| Crystal | Theory | Remark | Result |
|---|---|---|---|
| Co(0001) on an YAlO₃(010) substrate | ML-r2SCAN+rVV10 with HSE06 band edges | - | electron barrier 3.97 eV |
| junction between In₀.₃₇₅Ga₀.₆₂₅As₀.₈₇₅Sb₀.₁₂₅ and AlₓGa₁₋ₓAs (x = 0.125) on InP(001) | ML-HSE06+SOC | this method failed a lab check | electron barrier from the first layer into the second 0.28 eV |